Machine-learning estimates for materials that may not exist.

ML-r2SCAN+rVV10 gives Cu3Au(111) on ZnF2(100) (rutile structure) (remark: this method failed a lab check) a work of separation of 0.55 J/m². ML-r2SCAN+rVV10 gives a Pt(111) coating on C40-structured VSi2(11−21) (remark: this method failed a lab check) a work of separation of 4.55 J/m². ML-r2SCAN+rVV10 gives a Pt(111) coating on Hf-terminated aluminium diboride-structured HfB2(0001) (remark: this method failed a lab check) a work of separation of 6.13 J/m². ML-r2SCAN+rVV10 gives Zn(0001) on MoO2(010) (tugarinovite structure) (remark: this method failed a lab check) a work of separation of 0.62 J/m². ML-r2SCAN+rVV10 predicts that a Pb(111) coating on rock salt-structured MgO(110) (remark: this method failed a lab check) has a work of separation of 0.89 J/m². ML-r2SCAN+rVV10 gives a Pb(001) coating on zinc blende-structured BP(110) (remark: this method failed a lab check) a work of separation of 0.94 J/m². ML-r2SCAN+rVV10 predicts that a NiAl(110) coating on pseudobrookite-structured Ta3N5(011) (remark: this method failed a lab check) has a work of separation of 1.40 J/m². ML-r2SCAN+rVV10 gives an AgMg(110) coating on MnP-structured PtSi(111) (remark: this method failed a lab check) a work of separation of 2.24 J/m². ML-r2SCAN+rVV10 gives a Mo(110) coating on C40-structured TaSi2(0001) (remark: this method failed a lab check) a work of separation of 5.16 J/m². ML-r2SCAN+rVV10 predicts that a Sr(001) coating on fluorite-structured CoSi2(110) (remark: this method failed a lab check) has a work of separation of 2.16 J/m². ML-r2SCAN+rVV10 predicts that Ce(111) on B-ended ZrB2(0001) (aluminium diboride structure) (remark: this method failed a lab check) has a work of separation of 5.37 J/m². ML-r2SCAN+rVV10 predicts that a Nb(110) coating on tugarinovite-structured MoO2(100) (remark: this method failed a lab check) has a work of separation of 3.04 J/m². ML-r2SCAN+rVV10 predicts that a Ni(111) coating on Sc-terminated aluminium diboride-structured ScB2(0001) (remark: this method failed a lab check) has a work of separation of 4.42 J/m². ML-r2SCAN+rVV10 predicts that an In(101) coating on β-YF3-structured YF3(111) (remark: this method failed a lab check) has a work of separation of 0.36 J/m². ML-r2SCAN+rVV10 gives Al(111) on Ti2N(111) (anti-rutile structure) (remark: this method failed a lab check) a work of separation of 2.37 J/m². ML-r2SCAN+rVV10 gives a Ni(111) coating on orthorhombic perovskite-structured LaInO3(001) (remark: this method failed a lab check) a work of separation of 1.85 J/m².